Machine-learning estimates, not calculations

With ML-estimated HSE, we obtain for the (Oᵢ–Al_Si) defect complex in alpha-quartz silica (remark: shallow levels aren't counted) a (2+/+) CTL above the VBM of 0.24 eV.